* R32 Ni3S2(10-11) on Fd-3m Si(100), fit 2: ML-r²SCAN+rVV10 (remark: this method failed a lab check) work of separation 1.8 J/m2